Machine-learning estimates for real and hypothetical materials.

Calculations on ML PtSe2 on a PtTe electrode with ML-r2SCAN+rVV10 with HSE06 band edges (remark: this method failed a lab check) yield a Φ_Bn of 0.84 eV.
With ML-r²SCAN, we obtain for amorphous scandium tantalum titanium oxide (Ta/(Sc+Ta+Ti) = 0.29, Ti/(Sc+Ta+Ti) = 0.26) (remark: a learned potential made the glass) a formation energy of -3.08 eV atom⁻¹.
Calculations on Pt(001) on LiCl(001) (rock salt structure) with ML-r2SCAN+rVV10 with HSE06 band edges yield a Φ_Bn of 4.53 eV.
With ML-r2SCAN+rVV10, we obtain for C24H24BN in #121 an effective mass of a hole (m*_h) of 9.7 m₀.
Calculations on ML PtTe2 on a Zr(0001) electrode with ML-r2SCAN+rVV10 yield an unrelaxed separation energy per unit area of 2.17 J/m^2.
With ML-r2SCAN+rVV10 with HSE06 band edges, we obtain for monolayer HfSe2 on Ru(11-20) (remark: this method failed a lab check) a Φ_Bn of 0.40 eV.
Calculations on CaCu2As2O8 in #14 with ML-r²SCAN yield a m_e* of 16.5 m₀.
With ML-r²SCAN, we obtain for ZrSi on AlN(10-10) an interfacial energy of 2.26 J/m^2.
With an ML model of a dielectric-dependent hybrid + SOC, we obtain for the BaxPb1−xTiO3 (x = 0.5)/AgTaxNb1−xO3 (x = 0.25) heterojunction, (001) orientation, at the in-plane lattice constant of LaAl0.5Ga0.5O3 (remark: this method failed a lab check) a valence band offset of the first layer with respect to the second layer of 0.25 eV.
Calculations on RhW/SiO2 with ML-r²SCAN (remark: a learned potential made the glass) yield an unrelaxed interfacial separation energy per unit area of 0.97 J/m^2.
With ML-HSE06 + SOC, we obtain for the Al0.9375Ga0.0625As0.1875P0.8125/AlxGa1−xP (x = 0.375) heterojunction, (110) orientation, at the in-plane lattice constant of GaAs (remark: this method failed a lab check) a valence band offset of the first layer with respect to the second layer of -0.25 eV.
With ML-r²SCAN, we obtain for amorphous SiO2/HfO2 with an oxide layer of 75% Ge and 25% W (remark: a learned potential made the glass; this method failed a lab check; the HfO2 is largely crystalline) a threshold voltage shift ΔV_th of -0.161 V.
With ML-r²SCAN, we obtain for crystalline Nb3FeC4/ZrO2, with 4.5 O/nm² at the interface (remark: a learned potential made the glass) an unrelaxed interfacial separation energy per unit area of 3.26 J/m^2.
Calculations on Lu2GeO5 in #62 with ML-r2SCAN+U and HSE06 yield an electronic dielectric constant of 3.65.
With ML-r2SCAN+rVV10, without spin-orbit coupling, over all directions, we obtain for MgGeF6·6H2O in #14 a m_e* of 0.62 m₀.
Calculations on the neutral germanium vacancy (V_{Ge}) in Ta5Ge3 in #140 (Ge-rich) with ML-r²SCAN yield an E_f of 1.93 eV.
Calculations on the (110) surface of LiPuBe2H8 in I-43m with ML-r²SCAN yield a work function Φ of 3.87 eV.
Calculations on hexagonal CdSe(0001)A deposited on monoclinic PbTi3O7(001) with ML-r2SCAN+rVV10 with HSE06 band edges yield a valence band offset of the film with respect to the substrate of 1.12 eV.
Calculations on a (011) slab of CdCs6H10I2 in #19 with ML-r2SCAN+rVV10 yield an E_surf of 0.24 J/m^2.
With ML-r²SCAN, we obtain for BeSiB2N4 in #121 (temperature: 300) an isotope-pure κ_ph at T = 300 K, averaged over directions (BTE, r2SCAN) of 200 W m⁻¹ K⁻¹.
With ML-r²SCAN, we obtain for Ag3Cu8Ge4F3 in #65 a Drude plasma frequency of 4.46 eV.
Calculations on TlW2O7 in C2221 with ML-r2SCAN+rVV10 yield a ΔH_f of -2.00 eV atom⁻¹.
Calculations on CdMgSe2 in #8 with ML-GW (G₀W₀@HSE06) yield a predicted band gap of 3.28 eV.
With ML-r²SCAN, we obtain for a-C-Ni-W-Zr (8 at.% Ni, 8 at.% W and 6 at.% Zr, balance C) (remark: a learned potential made the glass) a formation energy of 0.29 eV atom⁻¹.
Calculations on a-SiO2/a-HfO2 (oxide layer: 75% Tl + 25% Bi) with ML-r²SCAN (remark: a learned potential made the glass; this method failed a lab check; the HfO2 is largely crystalline) yield a threshold voltage shift ΔV_th of -1.100 V.
Calculations on amorphous silicon aluminum tantalum strontium oxide (Al/(Si+Al+Ta+Sr) = 0.27, Ta/(Si+Al+Ta+Sr) = 0.21, Sr/(Si+Al+Ta+Sr) = 0.05) with ML-r²SCAN (remark: a learned potential made the glass) yield a formation energy of -2.99 eV atom⁻¹.
Calculations on amorphous niobium zirconium silicon oxide (Zr/(Nb+Zr+Si) = 0.24, Si/(Nb+Zr+Si) = 0.2) with ML-r2SCAN+rVV10 (remark: a learned potential made the glass) yield a density (d) of 4.15 g/cm^3.
With ML-r2SCAN with HSE06's shift, we obtain for a-S-Se-Hf (41 at.% Se and 12 at.% Hf, balance S) (remark: a learned potential made the glass; this method failed a lab check) a predicted optical gap E_opt from Tauc extrapolation of 1.69 eV.
With ML-r2SCAN+rVV10, we obtain for full-Heusler Co2FeAl(111) on top of hexagonal MgTe(10-10) (remark: this method failed a lab check) an interface separation energy of 1.61 J/m^2.
With ML-r²SCAN, we obtain for Al-Si-Ta-B metallic glass (17 at.% Si, 10 at.% Ta and 8 at.% B, balance Al) (remark: a learned potential made the glass) a density (d) of 4.64 g/cm^3.
Calculations on a-Y-In-O (cation ratio Y:In = 60:40) with ML-r²SCAN (remark: a learned potential made the glass) yield a dielectric constant κ (static) of 17.6.
Calculations on a (10-11) slab of Si2Ag8W5O23 in #157 with ML-r²SCAN yield an E_vac − E_VBM of 6.23 eV.